Properties predicted by machine learning (not first-principles results):

ML-r2SCAN meta-GGA predicts that Ge₄Te₃S (P2/c) has an electronic permittivity of 32. ML-DD-RSH-CAM predicts that V_O in Ca₃Zn₃Mo₂O₁₂ (Ia3̄d) (remark: further charges may be stable) has a transition level above valence band (+1/0) of 4.4 eV. ML-r2SCAN+rVV10 with HSE06 band edges gives SiTe₂ (0001)/hexagonal CdSe (0001)A (remark: this method failed a lab check) an electron barrier of 0.8 eV. ML-r2SCAN+rVV10 gives Sc₂Rb₂O (Fd3̄m) a bulk modulus of 16 GPa. ML-r2SCAN meta-GGA gives amorphous zirconium magnesium oxide (Zr₀.₈₇Mg₀.₁₃O₁.₈₇) (remark: a learned potential made the glass) a static dielectric constant of 23. ML-r2SCAN meta-GGA gives the HfIn–amorphous Al₂O₃ interface (remark: a learned potential made the glass) a unrelaxed work of separation of 1.1 J/m². ML-r2SCAN with HSE06 band edges predicts that Zn on SiGe(110) (remark: this method failed a lab check) has an electron barrier of 0.8 eV. ML-HSE06 hybrid DFT gives Cl_S in Si₂SeS (Pmc2₁) (remark: further charges may be stable) a transition level above valence band (+1/0) of 0.6 eV. ML-r2SCAN+rVV10 gives Zn₃H₈SI₄N₄ (P1) a hole mass of 2.0 m_e. ML-r2SCAN meta-GGA predicts that neutral V_O in Pd₇O₄ (P2₁2₁2) (in the oxygen-rich limit) has a defect formation energy of 1.9 eV. ML-r2SCAN+rVV10 with HSE06 band edges predicts that Cr_Ge in germanium monotelluride (R3m) (at the chemical potential limit most favorable to the defect) (remark: further charges may be stable) has a formation energy with Fermi level in mid gap of 0.6 eV. ML-r2SCAN meta-GGA gives rock-salt americium monotelluride a mean linear thermal expansion at 300 K of 15 ppm/K. ML-r2SCAN+rVV10 predicts that a CaTiN₂(111) slab (P4/nmm) has a surface energy of 1.5 J/m². ML-r2SCAN+rVV10 gives Sn2TeSe3 (Pm) a mean electron mass of 0.4 electron masses. ML-r2SCAN+rVV10 gives CuZn(110) on TiAl-ended Ti3AlC(111) (antiperovskite structure) (remark: this method failed a lab check) a work of separation of 3.7 J/m². ML-r2SCAN+rVV10 predicts that amorphous hafnium tantalum yttrium oxide (Ta/(Hf+Ta+Y) = 0.32, Y/(Hf+Ta+Y) = 0.18) (remark: a learned potential made the glass) has a density of 8.3 g/cm³.